Rough figures, taken from calculations and perturbed at random

When the (Al_{Hf} + Ta_{Hf}) complex in polar orthorhombic hafnium oxide (Pca21) is calculated with approximate HSE, the Eb (isolated defects minus complex) for (Al_{Hf}–Ta_{Hf})^{×} from Al_{Hf}′ + Ta_{Hf}^{•} is 0.21 eV.
When the (Ta_{Mo} + Va_{Mo}) complex in 2H-molybdenum disulfide (P63/mmc) is calculated with approximate HSE, the Eb (isolated defects minus complex) for (Ta_{Mo}–Va_{Mo})^{×} from Ta_{Mo}′ + Va_{Mo}^{×} + h⁺ is 0.18 eV.